Surrogate-model predictions

Im-3m W(110) on P4/mcc TaTe4(100); ML-r2SCAN+rVV10; work of separation: 1.82 J/m²
film of CaGeN2(001) (I-42d) on ZnAl2Se4(100) (I-4); ML-r2SCAN+rVV10; work of separation: 1.47 J/m²
film of CoGa3(111) (P4_2/mnm) on Li3As(0001) (P6_3/mmc); ML-r2SCAN+rVV10 (remark: this method failed a lab check: work of separation); work of separation: 1.04 J/m²
film of Pt(100) (Fm-3m) on Co2FeAl(100) (Fm-3m); ML-r2SCAN+rVV10; work of separation: 5.96 J/m²
film of Hf5Si3(0001) (P6_3/mcm) on La2GeI2(0001) (R-3m); ML-r2SCAN+rVV10 (remark: this method failed a lab check: work of separation); work of separation: 1.08 J/m²
I41/amd Sn(101) on I4/mcm Co2B(110); ML-r2SCAN+rVV10; work of separation: 3.45 J/m²
Cmcm SnSe(010) on I41/a HfGeO4(001); ML-r2SCAN+rVV10; work of separation: 0.34 J/m²
Im-3m Li(110) on Fm-3m TaN(100); ML-r2SCAN+rVV10; work of separation: 1.66 J/m²